Values estimated by a neural network for materials that may not exist (not simulated directly):

At the ML-r2SCAN meta-GGA level, the (010) surface of Fr2MnTe2 (space group Ibam) shows an ionisation energy of 3.35 eV.